Estimates, from a fitted model

# ML-estimated band gap [eV]; ML-estimated modulus of rigidity [GPa]; ML-estimated enthalpy of formation from the elements [eV per atom]; ML-estimated characteristic Debye temperature [kelvins]; ML-estimated thermal conductivity κ [W/(m K)]
Mn4P0.04Ta1.96O9 (P-3c1) = 3.5 58 -2.56 420 3.2
In2B(AsO4)3 = 4.2 31.3 -1.75 370 4.4
Na3Ga2Au3F18 = 3.3 17.1 -2.04 250 1.4
Na2Ba3(SiS4)2 = 3.9 18.8 -1.75 250 0.9
SmGaS3 = 2.5 31.5 -1.66 300 1.3
Ca3Al1.85B0.15As4 (C2/c) = 1.5 32.9 -1.03 310 2.3
Ba2DyFe3O8 (P4/mmm) = 2.0 68 -2.59 420 3.4
SbCl0.1Br0.9 = 1.3 8.1 -0.43 140 0.60
Tm2S0.45Te2.55 = 1.2 26.2 -1.63 190 1.1
Cu0.635Ga0.62Ge0.375S1.96Te0.04 = 2.3 30.5 -0.65 320 2.0
SmFeCoO4 = 1.7 61 -2.38 450 4.0
Li3HgB5Cl2O9 = 4.7 29.3 -2.31 400 2.2
Ca3Cl2IS3Sb = 2.4 15.1 -1.80 220 0.9
Cs2ZrCl4Br2 = 4.0 7.6 -2.20 150 0.56
CsSrPS3.6O0.4 = 3.9 11.8 -1.54 200 0.71
MgNb2Se4 (Pnnm) = 0.9 46.6 -1.14 300 3.1
Co0.66Ni0.34TiO3 = 2.2 75 -2.49 570 3.2
Ni0.75Cu0.25O = 2.2 74 -1.15 500 12
ZnCa3Te4 = 2.2 20.9 -1.48 210 1.3
SrBr0.1Cl1.9 = 7.4 15.2 -2.87 240 1.5
AlP0.8Sb0.2 = 1.9 43.4 -0.66 440 17
B2Mg0.94Cu0.06Se2O2 = 3.1 24.3 -1.70 330 4.9
LaMg1.98Eu0.02H7Pd = 1.0 39.1 -0.45 420 3.3
Re2BrN2F9 = 2.5 6.7 -1.61 150 1.3
Ca12Co2SnP6O7 = 1.5 45.4 -2.09 400 1.9
Ni(MnO3)2 = 0.8 71 -1.52 540 10
Ba3Sb2(PO4)4 = 4.4 26.3 -2.67 310 1.6
Sr10Zn2Ga9N17 = 2.4 56 -0.77 400 2.8
NbCu2.91Ag0.09Se4 (P-43m) = 2.2 22.1 -0.57 230 3.1
BiSe0.92Te0.08I (Pnma) = 1.2 10.9 -0.35 130 0.62
Ba1.812H2.618Br0.95I0.05 (P-3m1) = 3.0 18.5 -1.20 220 1.8
In1.42Ga0.58HgSe4 = 1.6 17.7 -0.57 180 1.0